Machine-learning estimates for materials that may not exist (not calculations).

Formula & Space group & Case & Method & Remark & Result \\
\hline
AuSn(10-11) deposited on SrY2O4(001) & - & - & ML-r2SCAN+rVV10 & this method failed a lab check & separation work 1.00 J m⁻² \\
LaO2 & P-1 & (11-1) surface, from the bulk band edges & ML-hybrid DFT (HSE06) & - & IP 5.91 eV \\
rhombohedral GaScTe3 & R3m & temperature: 300 & ML-r2SCAN+rVV10 & - & mean κ_lat at room temperature with no phonon–isotope scattering (r2SCAN phonon BTE) 6.0 W m⁻¹ K⁻¹ \\
monoclinic Mo2Ni2LiLuSr2O12 & P21 & - & ML-r2SCAN+U & - & K_0 129 GPa \\
triclinic ScSbP3S10 & P-1 & - & ML-hybrid DFT (HSE06) & - & high-frequency relative permittivity 5.81 \\
cubic AgV6AlB16 & Fd-3m & - & ML-DFT (PBEsol) & - & room-temperature resistivity 26.1 μΩ-cm \\
MgIn2S4(100)/RbCl(100) heterointerface & - & - & ML-r2SCAN+rVV10 with HSE06 band edges & - & band offset VBM(film) − VBM(substrate) 0.61 eV \\
CuHgCdZnGaTe5 & P1 & - & ML-r2SCAN+rVV10 & - & shear modulus G 19.9 GPa \\
Sn(101) deposited on KI(100) & - & - & ML-r2SCAN+rVV10 & this method failed a lab check & separation work 0.26 J m⁻² \\
MgBe5P4 & P2/m & - & ML-hybrid DFT (HSE06) & - & high-frequency relative permittivity 8.8 \\
YGa6/Si(100) interface, with segregated O & - & - & ML-DFT (r2SCAN) & - & interfacial energy γ -0.36 J m⁻² \\
tetragonal AgSbSe2 & P41212 & carriers: electrons & ML-HSE06 with spin-orbit coupling where it matters & - & conduction-band effective mass 0.43 m₀ \\